Compound  Symmetry  Method  Estimated band-gap energy [eV]
sodium hafnium oxide Na$_4$Hf$_5$O$_{12}$  P$\bar{3}$m1  ML-DD-r2SCANH with spin-orbit coupling  5.89
Bi1 Cu1 P2 S6  P$\bar{3}$1c  ML-HSE06+D3  2.18
Ag2MgSnTe4  I-42m  ML-GW (G₀W₀@r2SCAN)  0.88
Y5Al9Tl6Te30  C2  ML-HSE  1.33